Formula & Space group & Case & Theory & Remark & Result \\
\hline
LaMg4In2Bi4As & P1 & Mn on Mg's site & ML-DFT-HSE06 & further charges may be stable & (0/−) level relative to the valence band maximum 0.62 eV \\
Sr3Zn2Ga4 & C2/m & - & ML-DFT-r2SCAN & - & bulk elastic modulus 44.5 GPa \\
AgGaTeS & Cc, #9 & Sb incorporated on the Ga sublattice, at the allowed chemical potentials that minimize its formation energy & ML-r²SCAN+rVV10 with HSE06 band edges & further charges may be stable & formation energy for E$_{F}$ in the middle of the band gap 1.22 eV \\
CoIrF6 & R-3 & - & ML-r²SCAN+U & without LO-TO splitting & highest phonon wavenumber at q = 0 (without LO–TO splitting) 615 cm^-1 \\
SrRuO$_{3}$(100)/Li$_{3}$Sb(110), fit 2 & - & - & ML-r²SCAN+rVV10 with HSE06 band edges & this method failed a lab check & n-type barrier height 1.04 eV \\
Mn$_{14}$FeNiPd$_{21}$Pt$_{43}$ & I4mm, #107 & - & ML-DFT-r2SCAN & - & predicted bandgap 0.00 eV \\
AgAsS$_{3}$ & Pnma, #62 & As antisite on the S site & ML-DFT-HSE06 & further charges may be stable & (0/−) level relative to the valence band maximum 1.02 eV \\
F-43m CuI(110) on Fd-3m ZnRh2O4(110) & - & - & ML-r²SCAN+rVV10 with HSE06 band edges & - & valence band offset (CuI relative to ZnRh$_{2}$O$_{4}$) 0.60 eV \\
Sc$_{5}$Bi$_{4}$Se & Immm, #71 & - & ML-r²SCAN+rVV10 & - & plasma frequency ω$_{p}$ 2.83 eV \\
BaMoO$_{3}$(100)/PtGeSe(100), fit 2 & - & - & ML-r²SCAN+rVV10 with HSE06 band edges & this method failed a lab check & n-type barrier height 0.32 eV \\
K4P2O7 & P2/c & - & ML-DFT-r2SCAN & - & average electron effective mass 0.53 mₑ \\
CaMgRh$_{2}$O$_{5}$ & R3m, #160 & - & ML-DFT-HSE06 & - & predicted bandgap 2.73 eV \\